# Predictions of a model fitted to DFT for materials that may not exist

Compound & Symmetry & Theory & Predicted band gap E$_{g}$ [eV] \\
\hline
CuSe$_{6}$Cl$_{2}$ & I2$_{1}$3 & ML-r2SCAN+rVV10 & 0.54 \\
Mg$_{4}$Zn$_{4}$AsN$_{7}$ & P6$_{3}$/m & ML-rev-vdW-DF2 & 0.78 \\